# A fitted model's guesses for known or invented materials

SrLa2TeO7 [P21/c] was studied in ML-r²SCAN (remark: without LO-TO splitting), where its top optical phonon equals 714 cm-1. a-ZnO–GeO2–In2O3–Ga2O3 (74.3 mol% ZnO, 16.4 mol% GeO2, 6 mol% In2O3, 3.3 mol% Ga2O3) was studied in ML-r²SCAN+rVV10 (remark: a learned potential made the glass), where its density equals 5.5 g/cm³.